Predictions of a model fitted to DFT for materials that may not exist (not calculations)

* UTiSnC3 (space group R-3m): ML-r2SCAN+rVV10 shear modulus G 78 GPa
* triclinic Nb$_{4}$CoRh$_{5}$ (space group P-1): ML-r²SCAN shear modulus G 81 GPa
* Ca3Pd4Si4N3 (space group I4/mmm): ML-r²SCAN shear modulus G 52 GPa
* monoclinic Ca$_{2}$YSi$_{2}$Pt$_{5}$ (space group C2/c): ML-r²SCAN shear modulus G 47 GPa
* monoclinic Y$_{3}$Mg$_{2}$Zn$_{2}$ (space group C2/m): ML-r²SCAN shear modulus G 25 GPa
* tetragonal Ta$_{2}$RuCoIr$_{2}$Ge$_{2}$ (space group P-4m2): ML-r²SCAN shear modulus G 57 GPa
* V2Pd6Au (space group Fmmm): ML-r²SCAN shear modulus G 66 GPa
* tetragonal TiAgPt$_{6}$ (space group P4/mmm): ML-r²SCAN shear modulus G 85 GPa
* rhombohedral Ti$_{3}$Al$_{2}$C$_{2}$ (space group R-3m): ML-r²SCAN shear modulus G 107 GPa
* RbMnPuO6 (space group P21/c): ML-r2SCAN+U+rVV10 shear modulus G 23 GPa
* orthorhombic VMoNiIr (space group Ibam): ML-r²SCAN shear modulus G 128 GPa
* monoclinic TlAsO(P$_{2}$O$_{7}$) (space group P2$_{1}$/c): ML-r²SCAN shear modulus G 17 GPa
* trigonal BaSrMg$_{4}$Co$_{2}$Ge$_{2}$ (space group P-3m1): ML-r²SCAN shear modulus G 28 GPa
* trigonal LaYO$_{2}$(CN$_{2}$) (space group P3m1): ML-r2SCAN+D4 shear modulus G 22 GPa
* trigonal Sc$_{2}$Nb$_{2}$Ge$_{2}$C (space group P3): ML-r²SCAN shear modulus G 83 GPa
* triclinic VTeSe$_{4}$ (space group P-1): ML-r2SCAN+rVV10 shear modulus G 11 GPa